1. V$_{2}$O$_{5}$(001) [P2$_{1}$/m] with a Sn(100) [I4$_{1}$/amd] overlayer: ML-r2SCAN+rVV10 (remark: this method failed a lab check) interfacial work of separation 0.95 J m⁻²